Compound, Space group, Case, Theory, E_vac − EF [eV]
ZrNbCu (001), "P4/nmm, tetragonal", -, ML-r2SCAN, 4.15
Cd3Ag2Te18Pd4Au3, R3m, (01-15) surface, ML-r2SCAN, 4.97